Estimates for ideal, clean interfaces

1. hexagonal neodymium(0001) on a cubic NdCd(111) substrate: ML-r²SCAN+rVV10 work of separation 1.88 J/m²
2. Rh(001) on MgTiO3(10−14) (ilmenite structure): ML-r²SCAN+rVV10 (remark: this method failed a lab check: a work of adhesion's change between two substrates) work of separation 1.34 J/m²
3. Pnma HfSi(001) on I41/a SrWO4(101): ML-r²SCAN+rVV10 (remark: this method failed a lab check: work of separation) work of separation 0.94 J/m²
4. rhombohedral KLaO₂(101̄4) on a rhombohedral germanium telluride (112̄0) substrate: ML-r²SCAN+rVV10 work of separation 0.48 J/m²
5. cubic MgAu(100) on a tantalum nitride (112̄0) [P6̄m2] substrate: ML-r²SCAN+rVV10 work of separation 2.5 J/m²
6. cubic TiRe(100) on a cubic SiC₂N₄(100) substrate: ML-r²SCAN+rVV10 (remark: this method failed a lab check: work of separation) work of separation 2.17 J/m²
7. Fd-3m C(110) on Imma Zn2SnO4(010) [spinel (110)]: ML-r²SCAN+rVV10 work of separation 2.67 J/m²
8. tetragonal calcium tungstate (001) on an orthorhombic barium metaniobate (010) substrate: ML-r²SCAN+rVV10 work of separation 0.64 J/m²
9. P6/mmm LaCu2(10-11) on Pnma IrGe(001): ML-r²SCAN+rVV10 work of separation 2.95 J/m²
10. cubic Ba₃SnO(100) on a cubic indium monotelluride (111) substrate: ML-r²SCAN+rVV10 work of separation 1.61 J/m²
11. Pnma BaBr2(100) on I-42d SiO2(110): ML-r²SCAN+rVV10 work of separation 1.1 J/m²
12. rhombohedral HgIn(112̄0) on a cubic aluminum arsenide (110) substrate: ML-r²SCAN+rVV10 (remark: this method failed a lab check: work of separation) work of separation 0.87 J/m²
13. cubic trimolybdenum silicide (110) on a cubic aluminum(110) substrate: ML-r²SCAN+rVV10 work of separation 4.7 J/m²
14. rhombohedral PdCoO₂(0001) on a cubic YNi₂(111) substrate: ML-r²SCAN+rVV10 work of separation 5.01 J/m²
15. trigonal titanium diselenide (0001) on a hexagonal Ti₂AlN(101̄0) substrate: ML-r²SCAN+rVV10 work of separation 1.1 J/m²
16. ditantalum silicide (112) (CuAl2 type)–aluminum(111) interface: ML-r²SCAN+rVV10 (remark: this method has passed no lab check, and failed one on pairs that react) work of separation 3.01 J/m²